Machine-learning estimates, not calculations

ML-HSE06 gives the first-neighbour pair formed by the As vacancy and substitutional Sb on the In site in CuAu-I ordered InGaAs2 in P-4m2 (an ordered alloy) an association energy for Sb_In(+2) + v_As(+1) → Sb_In–v_As(+3) of -0.38 eV.

ML-HSE06 predicts that B on the Si site paired with a C_i interstitial in alpha-quartz SiO2 has a binding energy at E_F = the valence band's top of 2.77 eV.

ML-HSE06 gives Mo on the Ge site next to Zn substituting for Ge in rutile GeO2 a E_B (neutral) of 5.31 eV.

ML-predicted HSE06 gives the O vacancy paired with the O vacancy in fluorite CeO2 a binding energy of the complex formed via v_O(+2) + v_O(+2) → v_O–v_O(+4) of -0.55 eV.

ML-predicted HSE06 predicts that an aluminum atom occupying a silicon site next to an aluminum atom occupying a silicon site in 4H-SiC in P63mc has a defect-pair binding energy for Al_Si(-1) + Al_Si(-1) → Al_Si–Al_Si(-2) of -0.52 eV.

ML-HSE06 predicts that C on O's site next to Re on Zr's site in monoclinic ZrO2 in P21/c (remark: shallow levels aren't counted) has a position of the +3/+1 level above the VBM of 2.34 eV.

ML-HSE06 gives the Ti_Ga-Be_i complex in wurtzite GaN in P63mc (remark: shallow levels aren't counted) a transition level above valence band (+2/+1) of 2.88 eV.

estimated HSE06 gives one As atom in place of a host Te atom immediately neighbouring Li substituting for Cd in zinc-blende CdTe in F-43m (remark: shallow levels aren't counted) a 0/-1 level below the conduction band minimum of 0.84 eV.

ML-estimated r2SCAN gives Ti(i) [0] in Si3N4 in P63/m (β-phase) a kinetic barrier to long-range diffusion of 0.58 eV.

surrogate HSE06 gives B on Zr's site next to P on O's site in HfZrO4 in Pc (an ordered alloy) (remark: shallow levels aren't counted) a transition level above valence band (+4/+2) of 2.5 eV.

estimated HSE06 predicts that Ru_i in the +2 charge state in monoclinic HfO2 has a rate-limiting migration barrier of 3.7 eV.

surrogate HSE06 predicts that the nearest-neighbour configuration of the As_Ga substitutional defect and substitutional Cl on the O site in beta-Ga2O3 (remark: shallow levels aren't counted) has a ε(+3/+1) measured down from the conduction band edge of 1.91 eV.

ML-predicted HSE06 predicts that the first-neighbour pair formed by substitutional Ca on the Si site and substitutional B on the Si site in orthorhombic Si2N2O (remark: shallow levels aren't counted) has a CBM-referenced depth of ε(0/-1) of 5.04 eV.

ML-HSE06 gives a lithium interstitial beside aluminum in place of one oxygen atom in α-Al2O3 a binding energy in the neutral charge state of 4.39 eV.

surrogate HSE06 gives the P_Ga-Sb_Ga pair in 3C-GaP a binding energy (positive if they attract) (P_Ga(-2) + Sb_Ga(0) → P_Ga–Sb_Ga(-2)) of 0.58 eV.

surrogate HSE06 predicts that a complex of Ag in place of one In atom and a N interstitial in bixbyite In2O3 has an energy gain upon Ag_In(-2) + N_i(+1) → Ag_In–N_i(-1) of 1.53 eV.